{"formula": "B10 H10 Na2", "sg": "P6422, no. 181", "xc": "ML-r2SCAN shifted to the HSE06 gap", "refractive index at 589 nm": 1.7}
{"formula": "CsRb2TlAt4", "sg": "R-3m", "xc": "ML-r2SCAN+rVV10 shifted to the HSE06 gap", "refractive index at 589 nm": 2.0}
{"formula": "Rb3K3CaI8", "sg": "R-3m", "xc": "ML-r2SCAN+rVV10 shifted to the HSE06 gap", "refractive index at 589 nm": 1.7}
{"formula": "Ag1 Cl2 Rb1", "sg": "R-3m, no. 166", "xc": "ML-r2SCAN+rVV10 shifted to the HSE06 gap", "refractive index at 589 nm": 1.7}
{"formula": "Ca1 O5 Sc2 Sr1", "sg": "Pnma, no. 62", "xc": "ML-r2SCAN shifted to the HSE06 gap", "refractive index at 589 nm": 2.0}
{"formula": "F7 Ni2 Rb1 Sr1", "sg": "R3m, no. 160", "xc": "ML-r2SCAN+U shifted to the HSE06 gap", "refractive index at 589 nm": 1.5}
{"formula": "O8 Pb5", "sg": "C2/m, no. 12", "xc": "ML-r2SCAN shifted to the HSE06 gap", "refractive index at 589 nm": 2.7}
{"formula": "RaY2O4", "sg": "Pnma", "xc": "ML-r2SCAN shifted to the HSE06 gap", "refractive index at 589 nm": 2.0}
{"formula": "Cs1 F6 In2 Tl3", "sg": "C2/m, no. 12", "xc": "ML-r2SCAN+rVV10 shifted to the HSE06 gap", "refractive index at 589 nm": 2.3}
{"formula": "Ag1 P1 S5 Ti1", "sg": "P-1, no. 2", "xc": "ML-r2SCAN+rVV10 shifted to the HSE06 gap", "refractive index at 589 nm": 3.1}
{"formula": "Ba1 H2 Mg3 O10 V2", "sg": "R-3m, no. 166", "xc": "ML-r2SCAN+U shifted to the HSE06 gap", "refractive index at 589 nm": 1.9}
{"formula": "Ga2 Po1 Se2", "sg": "I41md, no. 109", "xc": "ML-r2SCAN+rVV10 shifted to the HSE06 gap", "refractive index at 589 nm": 3.1}
{"formula": "K2H2Se", "sg": "C2/c", "xc": "ML-r2SCAN+rVV10 shifted to the HSE06 gap", "refractive index at 589 nm": 1.8}
{"formula": "B2 Er2 Na2 O10 W1", "sg": "P21/c, no. 14", "xc": "ML-r2SCAN shifted to the HSE06 gap", "refractive index at 589 nm": 1.9}
{"formula": "La2MgSnO6", "sg": "P4mm", "xc": "ML-r2SCAN shifted to the HSE06 gap + SOC", "refractive index at 589 nm": 2.0}
{"formula": "Cd1 Cs2 Ge1 S4", "sg": "Fddd, no. 70", "xc": "ML-r2SCAN+rVV10 shifted to the HSE06 gap", "refractive index at 589 nm": 2.1}
{"formula": "Br8 K1 Rb3 Zn2", "sg": "I-42d, no. 122", "xc": "ML-r2SCAN+rVV10 shifted to the HSE06 gap", "refractive index at 589 nm": 1.7}
{"formula": "F2 O1 Se1", "sg": "P21/c, no. 14", "xc": "ML-r2SCAN+rVV10 shifted to the HSE06 gap", "refractive index at 589 nm": 1.7}
{"formula": "C14H10Li2N2O9", "sg": "C2/c, no. 15", "xc": "ML-r2SCAN+rVV10 shifted to the HSE06 gap", "refractive index at 589 nm": 1.8}
{"formula": "Ca1 O4 S1", "sg": "I41/a, no. 88", "xc": "ML-r2SCAN shifted to the HSE06 gap", "refractive index at 589 nm": 1.7}
{"formula": "Ba3 Fe2 O8 Sn1", "sg": "Ama2, no. 40", "xc": "ML-r2SCAN+U shifted to the HSE06 gap", "refractive index at 589 nm": 2.1}
{"formula": "Cl5 K1 Li1 Y1", "sg": "C2/c, no. 15", "xc": "ML-r2SCAN shifted to the HSE06 gap + SOC", "refractive index at 589 nm": 1.7}
{"formula": "Ag1 In4 O8 Sc1", "sg": "R3m, no. 160", "xc": "ML-r2SCAN shifted to the HSE06 gap", "refractive index at 589 nm": 2.1}
{"formula": "C7H8IN", "sg": "P212121", "xc": "ML-r2SCAN+rVV10 shifted to the HSE06 gap", "refractive index at 589 nm": 1.9}
{"formula": "Cu1 O3 V1", "sg": "Pnma, no. 62", "xc": "ML-r2SCAN shifted to the HSE06 gap", "refractive index at 589 nm": 3.9}
{"formula": "ordered Ge0.5Sn0.5F2", "sg": "Pmm2, no. 25", "xc": "ML-r2SCAN+U shifted to the HSE06 gap", "refractive index at 589 nm": 1.8}
{"formula": "SrLi2Tl2SnF12", "sg": "C2/c", "xc": "ML-r2SCAN shifted to the HSE06 gap", "refractive index at 589 nm": 1.7}
{"formula": "Gd2 Ge1 O5", "sg": "P21/c, no. 14", "xc": "ML-r2SCAN shifted to the HSE06 gap", "refractive index at 589 nm": 1.9}
{"formula": "As1 Ca1 Lu1 O1", "sg": "R3c, no. 161", "xc": "ML-r2SCAN shifted to the HSE06 gap", "refractive index at 589 nm": 3.2}
{"formula": "F5 Rb1 Ti1", "sg": "Cmce, no. 64", "xc": "ML-r2SCAN shifted to the HSE06 gap", "refractive index at 589 nm": 1.6}
{"formula": "Al3 N4 Y1", "sg": "Cm, no. 8", "xc": "ML-r2SCAN shifted to the HSE06 gap", "refractive index at 589 nm": 2.3}
{"formula": "B6 Ca6 Fe1 La1 O18", "sg": "R-3, no. 148", "xc": "ML-r2SCAN+U shifted to the HSE06 gap", "refractive index at 589 nm": 1.8}